# Predictions of a model fitted to DFT for materials that may not exist (not calculations)

## Y2Ti2GeO9 in C2/m
ML-GW (G0W0@r2SCAN) results
estimated band gap: 4.9 eV

## YZn12/ZnO (10-10) contact
ML-r2SCAN with HSE06 band edges results
remark: this method failed a lab check
electron barrier: -0.2 eV

## Cu (111) on top of CaWO4 (112) (scheelite structure)
ML-r2SCAN+rVV10 with HSE06 band edges results
electron barrier: 1.4 eV

## Zr in Ti at 700 K
ML-r²SCAN results
free energy of segregation to grain boundaries: -0.2 eV